Surrogate-model predictions

At the surrogate HSE06 level, the germanium–nickel complex (Ge_Zn–Ni_i) in ZnO shows a binding energy (positive if they attract) (Ge_Zn(+2) + Ni_i(0) → Ge_Zn–Ni_i(+2)) of 0.08 eV.
At the estimated HSE06 level, the iron–magnesium complex (FeZr–MgHf) in ordered Hf0.5Zr0.5O2 (space group Pc, No. 7) (an ordered alloy) shows a binding energy (positive if they attract) (Fe_Zr(-2) + Mg_Hf(-2) → Fe_Zr–Mg_Hf(-4)) of -0.45 eV.
According to ML-predicted HSE06, the phosphorus–zinc complex (PSi–ZnSi) in 4H-SiC has a binding energy (positive if they attract) (Fermi level at mid-gap) of 0.99 eV.
At the surrogate HSE06 level, the silicon–silicon complex (SiBe–SiO) in wurtzite BeO (space group P6_3mc, No. 186) shows a binding energy (positive if they attract) (Si_Be(+2) + Si_O(+2) → Si_Be–Si_O(+4)) of -1.12 eV.